{"compound": "Sc5Pb3 contact on boron arsenide (001)", "method": "ML-r2SCAN with HSE06 band edges", "remark": "this method failed a lab check", "electron Schottky barrier [eV]": 0.96}
{"compound": "ScRe2 contact on SiGe(001)", "method": "ML-r2SCAN with HSE06 band edges", "remark": "this method failed a lab check", "electron Schottky barrier [eV]": 0.43}
{"compound": "NbCr2 contact on zinc sulfide (001)", "method": "ML-r2SCAN with HSE06 band edges", "remark": "this method failed a lab check", "electron Schottky barrier [eV]": 1.11}
{"compound": "Cu2As contact on InGaP2(110)", "method": "ML-r2SCAN with HSE06 band edges", "remark": "this method failed a lab check", "electron Schottky barrier [eV]": 0.94}